Predictions of a model fitted to DFT for real and hypothetical materials.

crystal, symmetry, system, theory, remark, (0/1+) CTL above the VBM [eV]
YMoN3, "C2/c, no. 15", Mo_i center, ML-r²SCAN with HSE06 band edges, further charges may be stable, 2.25
Tl2ThSe3, "P21/m, no. 11", Nb_Th center, ML-DD-RSH-CAM, further charges may be stable, 0.44
LiCuGa2O4, "P-6m2, no. 187", O_i center, ML-r²SCAN with HSE06 band edges, further charges may be stable, 0.96
YCuOSe, "P4/nmm, no. 129", Zr_Y center, ML-r²SCAN with HSE06 band edges, further charges may be stable, 1.81